| Crystal | Symmetry | Method | Hydrostatic bulk modulus [GPa] |
|---|---|---|---|
| Y3ScAl12In3Sn3 | P63mc | ML-DFT-r2SCAN | 71 |
| Mg3Zn | Cm | ML-DFT-r2SCAN | 45 |
| Li2AlS3 | Cc | ML-DFT-r2SCAN | 39 |
| Sr2Ca(BO3)2 | C2/m | ML-DFT-r2SCAN | 88 |
| Ca5LaZn6 | Cmmm | ML-DFT-r2SCAN | 38 |
| Pt4Te | Fdd2 | ML-DFT-r2SCAN | 175 |
| Cu2Au3Al | Cmmm | ML-DFT-r2SCAN | 153 |
| KErP4O12 | P21 | ML-DFT-r2SCAN | 53 |